Calculated results with some random noise added

monoclinic hafnium dioxide [P2_1/c], carbon–tungsten complex (C(O)–W(Hf)) by approximate HSE06 (remark: the host may rearrange around C_O–W_Hf(+4); C_O–W_Hf can rearrange into a lower defect) => transition level above valence band (+4/+2) 1.81 eV